formula & theory & free energy of segregation to grain boundaries [eV] \\
\hline
Y dissolved in Ta at 650 K & ML-r²SCAN & -0.95 \\